Rough figures, taken from calculations and perturbed at random

According to approximate DFT-HSE06, the (Ge_Al–C_N) defect complex in w-aluminium nitride has a (+/0) thermodynamic transition level below the conduction band edge of 4.75 eV. According to approximate DFT-HSE06, the (P_Si–B_Si) defect complex in 3C-carborundum has an E_bind (energy cost of separating the pair) for neutral defects of 2.31 eV. According to approximate DFT-HSE06, Ca on Al's site in alpha-Al2O3 (R-3c) has a (+/0) thermodynamic transition level above the valence band edge of 0.62 eV. According to approximate DFT-HSE06, the (C_N–C_N) defect complex in sinoite (disilicon dinitride oxide) has an E_bind (energy cost of separating the pair) for (C_N-C_N)^× from C_N^× + C_N^× of -0.05 eV. At the approximate DFT-HSE06 level, nitrogen interstitial migration in bixbyite diindium trioxide (Ia-3, No. 206) (triply positive) shows a ΔE_m for 3D migration of 0.95 eV. At the approximate DFT-HSE06 level, the (Y_Hf–Ti_Hf) defect complex in monoclinic hafnium(IV) oxide (remark: the host may rearrange around Ti_Hf–Y_Hf(+1)) shows a (+/0) thermodynamic transition level above the valence band edge of -0.36 eV. At the approximate DFT-HSE06 level, the (Si_N–Ge_Si) defect complex in β-trisilicon tetranitride (remark: Ge_Si–Si_N can rearrange into a lower defect) shows a (3+/2+) thermodynamic transition level above the valence band edge of 0.89 eV. According to approximate DFT-HSE06, a vacancy of Ga next to a vacancy of O in InGaZnO4 (P2/m) (an ordered alloy) (remark: the host may rearrange around v_Ga(0); v_Ga can rearrange into a lower defect) has an E_bind (energy cost of separating the pair) for neutral defects of 4.09 eV. At the approximate DFT-HSE06 level, Zr on Si's site next to interstitial O in alpha-quartz SiO2 (P3221) shows a (2+/+) thermodynamic transition level below the conduction band edge of 6.84 eV. At the approximate DFT-HSE06 level, the (N_O–Hf_Ga) defect complex in β-gallium sesquioxide (C2/m, No. 12) shows an E_bind (energy cost of separating the pair) for (Hf_Ga-N_O)^•• from Hf_Ga^• + N_O^• of -0.44 eV. According to approximate DFT-HSE06, carbon interstitial migration in wurtzite zinc monoxide (P63mc, No. 186) (doubly positive) has an energy barrier for migration within the (0 0 1) plane of 1.38 eV. At the approximate DFT-HSE06 level, the (V_Mg–B_Mg) defect complex in rock-salt magnesium monoxide shows an E_bind (energy cost of separating the pair) for (B_Mg-V_Mg)′ from B_Mg^• + V_Mg′′ of 1.55 eV. According to approximate DFT-r2SCAN, beryllium interstitial migration in hexagonal lanthanum sesquioxide (P-3m1, No. 164) (doubly positive) (remark: The lowest form's or the saddle's largest moves, in the smaller cell and then in HSE06, add up to over 0.8 Å, so HSE06's value is less sure) has an energy barrier for migration within the (0 0 1) plane of 0.73 eV. According to approximate DFT-HSE06, the (In_Sn–Al_Sn) defect complex in cassiterite (tin(IV) oxide) (remark: the host may rearrange around Al_Sn–In_Sn(+1)) has a (+/0) thermodynamic transition level above the valence band edge of 0.47 eV. According to approximate DFT-HSE06, oxygen interstitial migration in hexagonal boron nitride (P63/mmc, No. 194) (doubly negative) has an energy barrier for migration within the (0 0 1) plane of 0.73 eV. At the approximate DFT-HSE06 level, Ga on Cd's site next to a vacancy of Te in zinc-blende CdTe (F-43m) shows an E_bind (energy cost of separating the pair) for neutral defects of 0.66 eV. At the approximate DFT-HSE06 level, the (Sb_Si–Sb_Si) defect complex in diamond cubic elemental silicon shows an E_bind (energy cost of separating the pair) for E_F = E_v + E_g/2 of -0.73 eV. According to approximate DFT-r2SCAN, gold interstitial migration in tetragonal strontium titanium trioxide (I4/mcm, No. 140) (singly positive) has a ΔE_m for 3D migration of 1.49 eV. At the approximate DFT-HSE06 level, the (O_i–In_Ge) defect complex in germanium-I shows an E_bind (energy cost of separating the pair) for neutral defects of 0.44 eV. According to approximate DFT-HSE06, the (Mg_Sc–F_O) defect complex in cubic scandium sesquioxide (remark: a level of F_O–Mg_Sc(-2) may be missing) has an E_bind (energy cost of separating the pair) for (F_O-Mg_Sc)′′ from F_O′ + Mg_Sc′ of -0.47 eV. According to approximate DFT-HSE06, the (P_Ge–As_Si) defect complex in zinc-blende SiGe (ordered alloy) (remark: As_Si–P_Ge(+2) can rearrange into a lower defect; As_Si–P_Ge can rearrange into a lower defect) has an E_bind (energy cost of separating the pair) for (As_Si-P_Ge)^•• from As_Si^• + P_Ge^• of -0.42 eV. According to approximate DFT-HSE06, the (F_O–F_O) defect complex in bixbyite yttrium sesquioxide has an E_bind (energy cost of separating the pair) for n-type limit, E_F = E_c of -0.13 eV. At the approximate DFT-HSE06 level, the (N_As–Cu_Ga) defect complex in zinc-blende gallium monoarsenide shows an E_bind (energy cost of separating the pair) for (Cu_Ga-N_As)′′ from Cu_Ga′′ + N_As^× of 0.12 eV. At the approximate DFT-HSE06 level, indium interstitial migration in zinc-blende ZnTe (F-43m, No. 216) (singly positive) (remark: The lowest form's or the saddle's largest moves, in the smaller cell and then in HSE06, add up to over 0.8 Å, so HSE06's value is less sure) shows a ΔE_m for 3D migration of 0.73 eV.